Q: What does ML-HSE06 with spin–orbit coupling give for the InxGa1−xAs (x = 0.5625)–Hg0.4375Zn0.125Mg0.4375Se heterointerface grown on In0.75Al0.25As(001) (remark: this method failed a lab check)?
A: The conduction band offset (Hg0.4375Zn0.125Mg0.4375Se relative to In0.5625Ga0.4375As) is 0.13 eV.